Crystal & Space group & System & Functional & Remark & Result \\
\hline
amorphous Si71K29 oxide & - & - & ML-r²SCAN+rVV10 & a learned potential made the glass & Young's modulus 41.4 GPa \\
amorphous SiO2/HfO2 with an oxide layer of 75% Na and 25% W & - & - & ML-DFT-r2SCAN & a learned potential made the glass; this method failed a lab check; the HfO2 is largely crystalline & threshold shift -1.351 V \\
KNbO3/KTa0.5Sb0.5O3 on BaSn0.5Ti0.5O3(001) & - & - & an ML model of a dielectric-dependent hybrid with spin–orbit coupling & this method failed a lab check & hole barrier from the first layer into the second 0.52 eV \\
sodium thallium titanium sulfide Na$_3$TlTi$_2$S$_6$ & P-1 & - & ML-DFT-r2SCAN & - & mean electron mass 2.62 m_e \\
barium aluminum oxide Ba$_3$Al$_4$O$_9$ & P-1 & Si-on-Al substitution (Si$_{Al}$), growth conditions giving the lowest defect formation energy & ML-r²SCAN with HSE06 band edges & further charges may be stable & formation energy with Fermi level in mid gap -0.90 eV \\
Sr6Bi3Sb & P21/c & Sb on Sr's site, in the growth that favours it most & ML-r²SCAN+rVV10 with HSE06 band edges & further charges may be stable & formation energy with Fermi level in mid gap 1.98 eV \\
amorphous Si72Ca17Y11 oxynitride with 42% N & - & - & ML-r²SCAN+rVV10 & a learned potential made the glass & formation energy -2.31 eV/atom \\
Ir(111)–1L-MoSSe (Se side down) interface & - & - & ML-r²SCAN+rVV10 & - & unrelaxed work of separation 1.17 J/m² \\
WSe$_2$(0001)/CoSn$_2$(101) & - & - & ML-r²SCAN+rVV10 & this method failed a lab check & work of separation 0.39 J/m² \\
Ti3SnN & Cmcm & (130) surface & ML-RPBE & - & adsorption energy of CO by RPBE -2.14 eV \\
hafnium aluminum titanium niobium oxide glass (Hf$_{0.3}$Al$_{0.28}$Ti$_{0.28}$Nb$_{0.14}$O$_{1.93}$) & - & - & ML-r²SCAN with HSE06's shift & a learned potential made the glass; this method failed a lab check & predicted Tauc gap 4.26 eV \\
VNiPd & Pmmn & - & ML-DFT-r2SCAN & - & predicted band gap 0.00 eV \\
BeTe(110) covered by ZrRu(100) & - & - & ML-r²SCAN+rVV10 with HSE06 band edges & this method failed a lab check & electron barrier 1.33 eV \\
intermetallic CaCoSn (101) surface & Pnma & - & ML-DFT-r2SCAN & - & surface energy 0.77 J/m2 \\
N1 Nb3 S1 W1 & P4mm & - & ML-r²SCAN+rVV10 & - & shear modulus 89 GPa \\
Cd(0001) on Ti-ended Ti2AlN(0001) (211 MAX structure) & - & - & ML-r²SCAN+rVV10 & this method failed a lab check & work of separation 2.97 J/m² \\